Estimates for ideal, clean interfaces

RuAl(110)/LiO(11-20) interface by ML-r2SCAN+rVV10 (remark: this method failed a lab check: work of separation) => separation work 4.84 J/m2
CaMoO4(001)/SrMoO4(001) interface by ML-r2SCAN+rVV10 => separation work 1.4 J/m2
Fm-3m NbN(100) on P63/mmc Co(10-10) by ML-r2SCAN+rVV10 => separation work 2.64 J/m2
Pd(110)/Cu2ZnGeSe4(001) interface by ML-r2SCAN+rVV10 (remark: this method failed a lab check: work of separation) => separation work 1.72 J/m2